Estimates for ideal, clean interfaces

With surrogate r²SCAN+rVV10, we obtain for P4/mmm FeNi(101) on R-3 MgTiO3(0001) (remark: this method failed a lab check: work of separation) a work of separation of 1.32 J/m². Calculations on I4/mcm Cr5B3(001) on Fm-3m RbF(100) with surrogate r²SCAN+rVV10 (remark: this method failed a lab check: work of separation) yield a work of separation of 0.43 J/m². With surrogate r²SCAN+rVV10, we obtain for ZnGa2S4 (100)/SrSb2O6 (10-12) a work of separation of 0.98 J/m². Calculations on Al (111) deposited on litharge-structured PbO (001) with surrogate r²SCAN+rVV10 (remark: this method failed a lab check: a work of adhesion's change between two substrates) yield a work of separation of 0.45 J/m². Calculations on Bi2Se3 (0001)/cubic ZrO2 (110) with surrogate r²SCAN+rVV10 yield a work of separation of 0.52 J/m². With surrogate r²SCAN+rVV10, we obtain for C2/m TiO(001) on Fm-3m Yb(111) a work of separation of 2 J/m². Calculations on LaZn (100)/Ti2AlN (0001) with surrogate r²SCAN+rVV10 yield a work of separation of 3.46 J/m². With surrogate r²SCAN+rVV10, we obtain for Cu2CdSnTe4 (101)/KF (100) a work of separation of 0.2 J/m². Calculations on SrHg (100)/Cu2ZnGeSe4 (001) with surrogate r²SCAN+rVV10 (remark: this method failed a lab check: work of separation) yield a work of separation of 2.28 J/m². Calculations on FeNi (101)/TaRu (110) with surrogate r²SCAN+rVV10 yield a work of separation of 4.66 J/m². With surrogate r²SCAN+rVV10, we obtain for Ru7B3 (10-10)/Gd2BiO2 (101) a work of separation of 2.45 J/m². Calculations on NdHg (111)/TbNiSb (100) with surrogate r²SCAN+rVV10 (remark: this method failed a lab check: work of separation) yield a work of separation of 2.27 J/m². With surrogate r²SCAN+rVV10, we obtain for Cu15Si4 (110)/MgAu (110) a work of separation of 2.48 J/m². Calculations on ScGe (001)/Nb6C5 (110) with surrogate r²SCAN+rVV10 yield a work of separation of 2.94 J/m². With surrogate r²SCAN+rVV10, we obtain for Cmcm BaPd(010) on P42/mnm RuO2(100) a work of separation of 2.14 J/m². Calculations on Li (100)/CaH2 (100) with surrogate r²SCAN+rVV10 (remark: this method failed a lab check: work of separation) yield a work of separation of 0.84 J/m². With surrogate r²SCAN+rVV10, we obtain for β-Co (100)/K2PtCl4 (201) (remark: this method failed a lab check: work of separation) a work of separation of 0.65 J/m². Calculations on Li2Te (110)/Cu3NbSe4 (110) with surrogate r²SCAN+rVV10 yield a work of separation of 0.61 J/m². Calculations on ScSe (100)/Nb (100) with surrogate r²SCAN+rVV10 yield a work of separation of 1.96 J/m². With surrogate r²SCAN+rVV10, we obtain for Fm-3m Pd(110) on Pbam Ru5Si3(010) a work of separation of 4.22 J/m². With surrogate r²SCAN+rVV10, we obtain for Pt (111) deposited on TiSi2 (111) (C49 type) (remark: this method has passed no lab check, and failed one on pairs that react) a work of separation of 4.24 J/m². With surrogate r²SCAN+rVV10, we obtain for Be (10-11)/BPO4 (100) (remark: this method failed a lab check: work of separation) a work of separation of 0.45 J/m². With surrogate r²SCAN+rVV10, we obtain for MgGeAs2 (110)/AlO2H (100) a work of separation of 0.54 J/m². Calculations on Nb3Si (100)/ZnGa2S4 (100) with surrogate r²SCAN+rVV10 (remark: this method failed a lab check: work of separation) yield a work of separation of 2.46 J/m².